Estimates for ideal, clean interfaces

| Crystal | Functional | Work of separation [J/m²] |
|---|---|---|
| orthorhombic InS (100) grown on cubic Ge (110) | surrogate r2SCAN+rVV10 | 1.06 |
| hexagonal Hf2S (0001) grown on monoclinic Ni3Sn4 (001) | surrogate r2SCAN+rVV10 | 3.41 |
| cubic LuMg (100) grown on orthorhombic Ti9Se2 (100) | surrogate r2SCAN+rVV10 | 2.87 |
| cubic LiGa (110) grown on tetragonal CuAl2 (110) | surrogate r2SCAN+rVV10 | 1.56 |